Surrogate-model predictions

compound & space group & case & theory & remark & result \\
\hline
α-Al2O3 & R-3c & complex of the Cr_i defect and substitutional Fe on the Al site at nearest-neighbour separation & surrogate HSE06 & shallow levels aren't counted & ε(0/-1) above the valence band maximum 5.7 eV \\
Hf0.5Zr0.5O2 in hafnia's polar orthorhombic form, with Hf and Zr in alternate (001) planes & - & one C atom in place of a host O atom adjacent to the Ag_Hf substitutional defect & ML-estimated HSE06 & shallow levels aren't counted & position of the -3/-5 level above the VBM 3.91 eV \\
monoclinic HfO2 & - & Mn interstitial in the first coordination shell of Cu at an interstitial site & ML-HSE06 & shallow levels aren't counted & energy of the +3/+2 transition above the valence band top 2.44 eV \\
monoclinic ZrO2 & - & Hf on Zr's site next to S on O's site & ML-predicted HSE06 & shallow levels aren't counted & transition level above valence band (+2/0) 1.95 eV \\